All values below are estimates from a machine-learned model of what the named method would give, not calculations or measurements. Some random noise has been added.

The neutral-interstitial binding energy that ML-HSE06 assigns to Ta at an interstitial site attached to a vacancy with one S on neighbouring lattice sites in germanium is 3.0 eV.
If ML-HSE06 is used for a vacant site bordered by three Be in substitutional positions in silicon with a single Sc interstitial attached, the resulting incremental binding energy (separate cluster and interstitial minus the combined complex, all neutral) is 3.3 eV.
What does ML-HSE06 give for the capture energy (drop in energy on adding one neutral interstitial to the neutral cluster) of the complex formed when Ag at an interstitial site joins a cluster of two Bi substituted next to a vacancy in germanium? 2.6 eV.
When the defect in Ge (Fd-3m) made by adding the Mn_i defect to a dopant-vacancy complex of composition Si4V is treated with ML-HSE06, the interstitial trapping energy (energy before capture minus energy after, neutral charge states throughout) is 4.0 eV.
System: interstitial Ta and Cr substituting for Ge side by side in SiGe (F-43m) (remark: all defects neutral); functional: ML-HSE06; binding energy: about 2.52 eV.
The pair binding strength (energy by which the neutral pair lies below its separate neutral constituents) that ML-HSE06 assigns to a pair of adjacent defects in SiGe comprising one Hf atom in place of a host Si atom and a single B atom replacing Ge is about 0.9 eV.
In ML-HSE06, the pair dissociation energy (energy needed to split the neutral pair into isolated neutral defects) associated with one Cu atom in place of a host Si atom adjacent to interstitial W in SiGe, ordered as zinc blende (the real alloy is random) is 2.2 eV.
The neutral-state binding energy for As on the Si sublattice with a single Cr interstitial as its nearest neighbour in silicon, according to ML-HSE06, is 0.4 eV.
In ML-HSE06, the pair stabilization energy (energy saved by combining two neutral defects into a neutral complex) associated with the 1NN complex of vanadium occupying one Si site with As substituting for Si in silicon is about 1.4 eV.
For reference, the ML-HSE06 total neutral-cluster binding energy for a single PBe3V defect in germanium is 3.16 eV.
